Estimates for ideal, clean interfaces

Im-3m Nb (100)/Pnma BiCuS2 (001) stack by ML-estimated r2SCAN+rVV10 (remark: this method failed a lab check: work of separation) → work of separation 3.79 J m⁻²
I4/mmm NbGa3 (101)/P-31m Ta2N (11-2-1) stack by ML-estimated r2SCAN+rVV10 → work of separation 3.56 J m⁻²